Estimated by a model fitted to DFT

α-Al2O3 (space group R-3c), complex of N on the O site and a Na atom at an interstitial site by ML-estimated HSE06 (remark: shallow levels aren't counted) => transition level above valence band (0/-2) 8.02 eV
m-HfO2, Be_Hf-P_Hf pair by ML-HSE06 (remark: shallow levels aren't counted) => ε(+3/+2) referenced to the valence band edge 0.13 eV
bulk hexagonal BN, extra Cr atom between lattice sites next to F substituting for N by estimated HSE06 (remark: shallow levels aren't counted) => location of ε(+3/+2) above the valence band edge 0.81 eV
diamond (C), Ge on C's site next to In on C's site by ML-predicted HSE06 (remark: shallow levels aren't counted) => +1/0 ionization level above the VBM 2.29 eV